Machine-learning estimates, not calculations

crystal & symmetry & case & functional & result \\
\hline
diamond cubic Si & Fd-3m & F on Si's site next to Te on Si's site & estimated hybrid DFT (HSE06) & binding energy E$_{b}$ for F$_{\mathrm{Si}}^{-1}$ + Te$_{\mathrm{Si}}^{+1}$ -> (F$_{\mathrm{Si}}$-Te$_{\mathrm{Si}}$)$^{0}$ (isolated defects minus complex) 2.61 eV \\
alpha-quartz O$_{2}$Si & - & H$_{\mathrm{i}}$-Be$_{\mathrm{Si}}$ complex & surrogate hybrid DFT (HSE06) & binding energy E$_{b}$ for neutral defects (isolated defects minus complex) 6.05 eV \\
zinc-blende InP & - & K$_{\mathrm{i}}$-Mo$_{\mathrm{In}}$ complex & ML-hybrid DFT (HSE06) & binding energy E$_{b}$ for Mo$_{\mathrm{In}}^{+1}$ + K$_{\mathrm{i}}^{+1}$ -> (Mo$_{\mathrm{In}}$-K$_{\mathrm{i}}$)$^{+2}$ (isolated defects minus complex) -0.1 eV \\
4H-CSi & - & Te$_{\mathrm{Si}}$-Mg$_{\mathrm{Si}}$ complex & ML-predicted hybrid DFT (HSE06) & binding energy E$_{b}$ for Mg$_{\mathrm{Si}}^{-2}$ + Te$_{\mathrm{Si}}^{0}$ -> (Mg$_{\mathrm{Si}}$-Te$_{\mathrm{Si}}$)$^{-2}$ (isolated defects minus complex) 0.43 eV \\
ferroelectric orthorhombic HfO$_{2}$ & - & Ta$_{\mathrm{Hf}}$-Fe$_{\mathrm{Hf}}$ complex & ML-hybrid DFT (HSE06) & binding energy E$_{b}$ for Fe$_{\mathrm{Hf}}^{-2}$ + Ta$_{\mathrm{Hf}}^{-4}$ -> (Fe$_{\mathrm{Hf}}$-Ta$_{\mathrm{Hf}}$)$^{-6}$ (isolated defects minus complex) -0.85 eV \\
wurtzite GaN & - & W$_{\mathrm{Ga}}$-Hf$_{\mathrm{Ga}}$ complex & surrogate hybrid DFT (HSE06) & binding energy E$_{b}$ for Hf$_{\mathrm{Ga}}^{+1}$ + W$_{\mathrm{Ga}}^{+2}$ -> (Hf$_{\mathrm{Ga}}$-W$_{\mathrm{Ga}}$)$^{+3}$ (isolated defects minus complex) -0.77 eV \\
2H-MoS2 & P63/mmc & Sr on Mo's site next to Y on Mo's site & ML-hybrid DFT (HSE06) & binding energy E$_{b}$ for Sr$_{\mathrm{Mo}}^{-1}$ + Y$_{\mathrm{Mo}}^{-1}$ -> (Sr$_{\mathrm{Mo}}$-Y$_{\mathrm{Mo}}$)$^{-2}$ (isolated defects minus complex) 0.44 eV \\
diamond (C) & - & Te$_{\mathrm{C}}$-Si$_{\mathrm{C}}$ complex & ML-estimated hybrid DFT (HSE06) & binding energy E$_{b}$ for Fermi energy at the valence band edge (isolated defects minus complex) -1.25 eV \\
wurtzite AlN & P63mc & Cl on N's site next to Hf on Al's site & ML-predicted hybrid DFT (HSE06) & binding energy E$_{b}$ for Cl$_{\mathrm{N}}^{0}$ + Hf$_{\mathrm{Al}}^{0}$ -> (Cl$_{\mathrm{N}}$-Hf$_{\mathrm{Al}}$)$^{0}$ (isolated defects minus complex) 1.22 eV \\
monoclinic O$_{2}$Zr & - & F$_{\mathrm{i}}$-Co$_{\mathrm{i}}$ complex & ML-predicted hybrid DFT (HSE06) & binding energy E$_{b}$ for Co$_{\mathrm{i}}^{+3}$ + F$_{\mathrm{i}}^{0}$ -> (Co$_{\mathrm{i}}$-F$_{\mathrm{i}}$)$^{+3}$ (isolated defects minus complex) 0.29 eV \\
cubic Sc2O3 & Ia-3 & Mo on Sc's site next to Se on O's site & ML-predicted hybrid DFT (HSE06) & binding energy E$_{b}$ for Mo$_{\mathrm{Sc}}^{+3}$ + Se$_{\mathrm{O}}^{0}$ -> (Mo$_{\mathrm{Sc}}$-Se$_{\mathrm{O}}$)$^{+3}$ (isolated defects minus complex) 0.68 eV \\
cubic O$_{3}$Y$_{2}$ & - & Ni$_{\mathrm{i}}$-Zn$_{\mathrm{Y}}$ complex & ML-estimated hybrid DFT (HSE06) & binding energy E$_{b}$ for Zn$_{\mathrm{Y}}^{-1}$ + Ni$_{\mathrm{i}}^{+1}$ -> (Zn$_{\mathrm{Y}}$-Ni$_{\mathrm{i}}$)$^{0}$ (isolated defects minus complex) 1.16 eV \\
α-OSn & - & Li$_{\mathrm{i}}$-Si$_{\mathrm{Sn}}$ complex & estimated hybrid DFT (HSE06) & binding energy E$_{b}$ for Fermi energy at mid-gap (isolated defects minus complex) 0.21 eV \\
sapphire (Al$_{2}$O$_{3}$) & - & Zn$_{\mathrm{Al}}$-Nb$_{\mathrm{Al}}$ complex & ML-hybrid DFT (HSE06) & binding energy E$_{b}$ for Nb$_{\mathrm{Al}}^{-1}$ + Zn$_{\mathrm{Al}}^{-1}$ -> (Nb$_{\mathrm{Al}}$-Zn$_{\mathrm{Al}}$)$^{-2}$ (isolated defects minus complex) -0.25 eV \\
ordered Hf$_{0.5}$Zr$_{0.5}$O$_{2}$ & Pc, No. 7 & Li$_{\mathrm{Zr}}$-Fe$_{\mathrm{Zr}}$ complex, an ordered alloy & ML-estimated hybrid DFT (HSE06) & binding energy E$_{b}$ for Fermi energy at the conduction band edge (isolated defects minus complex) -1.08 eV \\
zinc-blende Si$_{0.5}$Ge$_{0.5}$ & F-43m, No. 216 & P$_{\mathrm{Si}}$-H$_{\mathrm{Si}}$ complex, an ordered alloy & ML-predicted hybrid DFT (HSE06) & binding energy E$_{b}$ for neutral defects (isolated defects minus complex) 1.5 eV \\